Estimated by a model fitted to DFT

When Ti(10$\bar{1}$0) with an Al(100) overlayer is calculated with ML-r²SCAN+rVV10, the ideal work of separation (W$_{sep}$) is 3.64 J/m2. When RbLaO$_2$(0001) with a LaPb$_3$(100) overlayer is calculated with ML-r²SCAN+rVV10 (remark: this method failed a lab check: work of separation), the ideal work of separation (W$_{sep}$) is 0.38 J/m2. We ran ML-r²SCAN+rVV10 on P63/mmc Pt2B(0001) on R-3m BaTiF6(10-10) (remark: this method failed a lab check: work of separation) and found that its ideal work of separation (W$_{sep}$) is 0.41 J/m2. When NiSi$_2$(111) with a TiSb$_2$(112) overlayer is calculated with ML-r²SCAN+rVV10, the ideal work of separation (W$_{sep}$) is 1.55 J/m2. We ran ML-r²SCAN+rVV10 on cubic ZrO$_2$(111) with a ZnV$_2$O$_6$(001) overlayer and found that its ideal work of separation (W$_{sep}$) is 1.22 J/m2. We ran ML-r²SCAN+rVV10 on Cu$_2$CdSnS$_4$(001) with a MoC(10$\bar{1}$0) overlayer (remark: this method failed a lab check: work of separation) and found that its ideal work of separation (W$_{sep}$) is 1.27 J/m2. We ran ML-r²SCAN+rVV10 on F-43m AlP(100) on Fd-3m C(100) and found that its ideal work of separation (W$_{sep}$) is 4.08 J/m2. We ran ML-r²SCAN+rVV10 on Ti$_6$O(0001) with a Cd(0001) overlayer and found that its ideal work of separation (W$_{sep}$) is 2.79 J/m2. When Ti$_3$Al(20$\bar{2}$1) with a CrB$_4$(100) overlayer is calculated with ML-r²SCAN+rVV10, the ideal work of separation (W$_{sep}$) is 6.74 J/m2. We ran ML-r²SCAN+rVV10 on GeS(001) with a ScAs(100) overlayer (remark: this method failed a lab check: work of separation) and found that its ideal work of separation (W$_{sep}$) is 0.45 J/m2. When Cr$_2$O$_3$(01$\bar{1}$2) with a BeAl$_2$O$_4$(101) overlayer is calculated with ML-r²SCAN+rVV10, the ideal work of separation (W$_{sep}$) is 2.71 J/m2. When P42/mnm RuO2(100) on Im-3m Mo(111) is calculated with ML-r²SCAN+rVV10, the ideal work of separation (W$_{sep}$) is 4.06 J/m2.